Calculated results with some random noise added

approximate HSE06 run on monoclinic hafnium oxide (space group P2₁/c, #14), Li interstitial complexed with Hf-site Zr (remark: some electrons of Zr_Hf–Li_i(0) may be the host's own) finished: (+1/0) defect level above the top of the valence band = 5.44 eV
approximate HSE06 run on C (space group Fd-3m), N on C's site next to P on C's site finished: (+2/+1) defect level above the top of the valence band = 1.36 eV
approximate HSE06 run on alpha-alumina, Al-site Zr complexed with O-site Cl finished: (+2/+1) defect level above the top of the valence band = 5.28 eV
approximate HSE06 run on 4H-silicon carbide, C-site N complexed with C-site Cl finished: (+3/+2) defect level above the top of the valence band = 1.73 eV